Estimates, from a fitted model

IIRC the ML-estimated band gap of Ag$_{0.5}$Rb$_{0.5}$Cl is around 3.8 eV.
IIRC the ML-estimated band gap of PrH$_{3}$ is around 2.1 eV.
IIRC the ML-estimated band gap of AlC$_{2}$H$_{6}$TeI$_{3}$ is around 2.3 eV.
IIRC the ML-estimated band gap of Rb$_{0.92}$K$_{0.08}$Dy$_{2}$CuSe$_{4}$ is around 1.4 eV.